Rough figures, taken from calculations and perturbed at random

approximate HSE06 run on beta-Ga2O3 [C2/m], N on O's site next to a vacancy of Ga (remark: N_O–v_Ga(-4) may not be converged; N_O–v_Ga can rearrange into a lower defect; v_Ga can rearrange into a lower defect) finished: pair binding energy (E_F at the CBM, energy cost of separating the pair) = -0.96 eV
approximate HSE06 run on quartz (silica) [P3_221], (v_O–N_O) defect complex (remark: N_O–v_O(+1) has rearranged away from the named sites) finished: pair binding energy (N_O^0 + v_O^+ ⇌ (N_O-v_O)^+, energy cost of separating the pair) = 4.04 eV
approximate HSE06 run on c-silicon, (Fe_i–Au_Si) defect complex finished: pair binding energy (Au_Si^- + Fe_i^0 ⇌ (Au_Si-Fe_i)^-, energy cost of separating the pair) = 1.28 eV
approximate HSE06 run on Cu2O [Pn-3m], N on O's site next to Zn on Cu's site finished: pair binding energy (N_O^- + Zn_Cu^+ ⇌ (N_O-Zn_Cu)^0, energy cost of separating the pair) = 1.21 eV
approximate HSE06 run on bixbyite indium oxide, (F_i–Sn_In) defect complex (remark: F_i can rearrange into a lower defect) finished: pair binding energy (E_F at midgap, energy cost of separating the pair) = 0.89 eV
approximate HSE06 run on monoclinic hafnium oxide [P2_1/c], (v_O–Zr_Hf) defect complex finished: E(+/0) - E_VBM = 4.03 eV
approximate r2SCAN run on bulk 2H-tungsten disulfide, interstitial vanadium diffusion, q=+2, unpaired electrons: 3 (remark: r2SCAN's barrier changed by -0.15 eV from the smaller supercell to the larger, so it may not be converged in the cell's size) finished: E_mig within the (0 0 1) plane = 1.86 eV
approximate HSE06 run on rutile titanium dioxide [P4_2/mnm], (v_Ti–F_O) defect complex (remark: sensitive to the host's soft mode; F_O–v_Ti(+2) can rearrange into a lower defect; the host may rearrange around F_O–v_Ti(+2); a lower state of F_O–v_Ti(+2) may be missing; F_O–v_Ti can rearrange into a lower defect; the host may rearrange around v_Ti(0)) finished: pair binding energy (F_O^+ + v_Ti^0 + h⁺ ⇌ (F_O-v_Ti)^2+, energy cost of separating the pair) = 0.31 eV
approximate HSE06 run on h-boron nitride, (C_N–Al_B) defect complex finished: pair binding energy (neutral pair from neutral constituents, energy cost of separating the pair) = -0.77 eV
approximate HSE06 run on α-Al2O3 [R-3c], Ge on Al's site next to Ge on Al's site finished: pair binding energy (Ge_Al^- + Ge_Al^+ ⇌ (Ge_Al-Ge_Al)^0, energy cost of separating the pair) = 0.65 eV
approximate HSE06 run on HZO [Pc], (Y_Zr–C_O) defect complex, long-range-ordered alloy (remark: the host may rearrange around C_O(+4)) finished: pair binding energy (E_F at midgap, energy cost of separating the pair) = 0.99 eV
approximate r2SCAN run on AlAs [F-43m], N migration by the vacancy mechanism, zinc-blende, on As's site, paired with a vacancy of As, charge -1 finished: migration barrier in all three dimensions = 2.38 eV
approximate HSE06 run on monoclinic zirconia [P2_1/c], W_Zr center finished: E_CBM - E(0/-) = 0.3 eV
approximate HSE06 run on beta-silicon nitride [P6_3/m], (v_N–B_Si) defect complex finished: E(2+/0) - E_VBM = 0.64 eV
approximate HSE06 run on wurtzite aluminum nitride, (B_Al–B_Al) defect complex finished: pair binding energy (B_Al^0 + B_Al^+ ⇌ (B_Al-B_Al)^+, energy cost of separating the pair) = 1.05 eV
approximate r2SCAN run on zinc-blende indium phosphide, Al–vacancy pair moving on the In sublattice, q=-3 finished: migration barrier in all three dimensions = 1.95 eV